Learned estimates of DFT results for materials that may not exist:

According to ML-r²SCAN+rVV10, Pm-3m YPd3(110) on P42/nmc HfO2(101) (remark: this method failed a lab check) has an interfacial work of separation of 1.68 J/m².
According to ML-r2SCAN, CsGe2Pt2Rh2W (Imma, orthorhombic) has a formation energy per atom of -0.31 eV/atom.
At the ML-r²SCAN+rVV10 level, amorphous Zr-doped Al2O3 (7 cation % Zr) (remark: a learned potential made the glass) shows a modulus of elasticity of 161 GPa.
At the ML-r2SCAN level, CoLa5 (C2/m, monoclinic) shows a shear modulus of elasticity of 14.4 GPa.
At the ML-LDA level, the (001) surface of Fe4PdZr5 (Cm, monoclinic) shows a surface formation energy of 1.82 J/m².
At the ML-PBEsol level, MnMoNC (R-3m) shows a formation energy per atom of -0.21 eV/atom.
At the ML-r²SCAN with HSE06 band edges level, a Li dopant on a Cd site in Ca2CdO6W (P21/c, monoclinic) (Δμ at the growth limit of lowest defect ΔHf) (remark: further charges may be stable) shows a formation energy (EF = Eg/2) of 0.07 eV.
According to ML-r²SCAN+rVV10, a-Zr-Ge-Mg-O (cation ratio Zr:Ge:Mg = 66:26:8) (remark: a learned potential made the glass) has a modulus of elasticity of 120 GPa.
According to ML-r²SCAN+rVV10, Rh(111) on MoB2(10−14) (rhombohedral MoB2 structure) (remark: this method failed a lab check) has an interfacial work of separation of 4.34 J/m².
At the ML-r²SCAN+rVV10 level, C17H16Br2N2O2Zn (P-1, triclinic) shows a bulk elastic modulus of 12.9 GPa.
According to ML-r2SCAN, Sc2ZrO5 (Cmc21) has a lattice contribution to the thermal conductivity at room temperature (directional average, single isotope per element, r2SCAN + BTE) of 11.2 W m-1 K-1.
According to ML-r2SCAN, the (100) surface of RhSbSe (P213) has an ionisation energy of 5.02 eV.
At the ML-r2SCAN level, Mo13Te18 (P-62m, hexagonal) shows a shear modulus of elasticity of 19.2 GPa.
According to ML-r2SCAN, AlCu2La5 (I4/mcm, tetragonal) has an estimated energy gap of 0.00 eV.
At the ML-r2SCAN level, crystalline MoRu on top of HfO2, with 4.5 O/nm² at the interface (remark: a learned potential made the glass) shows an unrelaxed work of adhesion of 2.72 J/m².
At the ML-r²SCAN with HSE06's shift level, amorphous Li-doped La2O3 (5 cation % Li) (remark: a learned potential made the glass; this method failed a lab check) shows an estimated Tauc gap of 4.83 eV.
According to ML-r²SCAN+rVV10 with HSE06 band edges, a tetragonal CuAu(001) contact to cubic MgAl2O4(110) (remark: this method failed a lab check) has an Ec − EF at the interface of 3.13 eV.
According to ML-r²SCAN+rVV10, the (010) surface of AsO(OH) (Cmc21) has an ionisation energy of 6.30 eV.
At the ML-PBEsol level, the (001) surface of PdSc2 (Pnma, orthorhombic) shows a surface formation energy of 1.47 J/m².
According to ML-r²SCAN on a learned potential's paths, Pd migration by the vacancy mechanism in MoPd (P63/mmc) (path: the easiest) has a migration barrier of 1.31 eV.
At the ML-r2SCAN level, the (Sr_Sb + Sb_Sr) defect complex in Sb4SrZr3 (Fmmm, orthorhombic) (charge: 0) shows a site-exchange energy for two neighboring atoms of 3.75 eV.
According to ML-r²SCAN+rVV10, LaSbSe (C2/m) has a shear modulus of elasticity of 37.1 GPa.
According to ML-r2SCAN, La2MgNi3Sn4 (P-4m2, tetragonal) has a plasma energy ħω_p of 4.05 eV.
According to ML-r2SCAN, a neutral vacant Mo site in MoPd3 (Pm-3m, cubic) (Mo-rich) has a defect formation enthalpy ΔHf of 0.33 eV.